Formula & Space group & System & Theory & Remark & Result \\
\hline
Cr2GeO4F2 & Pnma & - & ML-r²SCAN+U & - & estimated band gap 3.36 eV \\
Na2GeTeS2 & R-3m & - & ML-r²SCAN and r²SCAN+rVV10 & - & electronic permittivity 5.92 \\
rhenium & P6$_3$/mmc, hexagonal & dilute Y impurity & ML-r²SCAN & - & heat of solution from its element 2.71 eV \\
CaSe$_2$Tl$_2$ & R$\bar{3}$m, rhombohedral & - & ML-HSE06 & - & estimated band gap 1.42 eV \\
monolayer SnS/Cd(10$\bar{1}$0) & - & - & ML-r²SCAN+rVV10 with HSE06 band edges & this method failed a lab check & electron barrier 0.84 eV \\
Al0.5625Ga0.4375As0.625P0.0625Sb0.3125/Hg0.125Mg0.875S0.125Se0.875 on Hg0.4375Cd0.5625S(110) & - & - & ML-HSE06 with spin–orbit coupling & this method failed a lab check & electron barrier from the first layer into the second -0.35 eV \\
AgCu$_2$P$_6$ & P2$_1$/c, monoclinic & - & ML-r²SCAN & - & estimated band gap 0.87 eV \\
Fd-3m YIr2(111) on Fm-3m MgSe(100) & - & - & ML-r²SCAN+rVV10 with HSE06 band edges & this method failed a lab check & electron barrier 0.43 eV \\
Ag$_2$Cu$_7$Pm$_3$Tl$_5$ & P$\bar{6}$2m, hexagonal & - & ML-r²SCAN & - & bulk modulus 82 GPa \\
Ir3AuBi8 & R-3 & (0001) surface & ML-r²SCAN & - & adsorption energy of H by r2SCAN -0.22 eV \\
dolomite-type B$_2$MgO$_6$Sn & - & - & ML-HSE06 & - & electronic permittivity 3.08 \\
Se-Te-Ge glass (33 at.% Te and 32 at.% Ge, balance Se) & - & - & ML-r²SCAN+rVV10 & a learned potential made the glass & Young's modulus 19.0 GPa \\
B$_3$Cu$_4$Nb$_9$Sn$_2$ & Cmcm, orthorhombic & - & ML-r²SCAN & - & plasma frequency 2.22 eV \\
Ba in W at 400 K & - & - & ML-r²SCAN & - & free energy of segregation to grain boundaries -3.05 eV \\
In$_{0.375}$Al$_{0.625}$P/GaP$_{0.625}$Sb$_{0.375}$ heterojunction grown on InP(110) & - & - & ML-HSE06 with spin–orbit coupling & this method failed a lab check & hole barrier from the first layer into the second -0.87 eV \\
AlCr$_8$V$_3$(10$\bar{1}$2) & P3m1, trigonal & - & ML-r²SCAN & - & surface energy 3.17 J/m² \\